Estimates for ideal, clean interfaces

cubic ScPd3(110)/1T'-MoTe2(001) interface; estimated r2SCAN+rVV10; separation work 1.54 J m⁻²
body-centered tetragonal In(110)/tetragonal AgTaF6(001) interface; estimated r2SCAN+rVV10 (remark: this method failed a lab check: work of separation); separation work 0.75 J m⁻²
P42/mnm RuO2(110) on F-43m LuNiSb(100); estimated r2SCAN+rVV10 (remark: this method failed a lab check: work of separation); separation work 2.91 J m⁻²
β-Ta2N(0001)/tetragonal Ta2Si(112) interface; estimated r2SCAN+rVV10; separation work 5.34 J m⁻²
Au(001) on SnO2(101) (rutile structure); estimated r2SCAN+rVV10 (remark: this method failed a lab check: a work of adhesion's change between two substrates); ideal work of separation (W_sep) 1.14 J m⁻²
β-WP2(010)/β-Ba2TiO4(001) interface; estimated r2SCAN+rVV10 (remark: this method failed a lab check: work of separation); separation work 0.55 J m⁻²
P63/mcm Zr5Al3C(0001) on R-3m KErS2(0001); estimated r2SCAN+rVV10 (remark: this method failed a lab check: work of separation); separation work 1.05 J m⁻²
fcc Pt(110)/hexagonal TaB2(0001) interface; estimated r2SCAN+rVV10; separation work 5.98 J m⁻²